* Ba₃Sr₃As₂N₂ (space group P6₃/mmc, hexagonal): ML-r2SCAN+rVV10 compression modulus 48 GPa
* Sb(0001) in contact with TiSi₂(111) (C54 type): ML-r2SCAN+rVV10 (remark: this method failed a lab check) separation work 0.7 J m-2
* a-(SiO₂)₀.₃₂₄(ZnO)₀.₃₂₄(ZrO₂)₀.₂₇(Ga₂O₃)₀.₀₈₁: ML-r2SCAN+rVV10 (remark: a learned potential made the glass) Young's modulus 94 GPa
* (111) Fr₂AgSbCl₆ surface (space group Fm-3m, cubic), from the bulk band edges: ML-HSE ionization potential 5.2 eV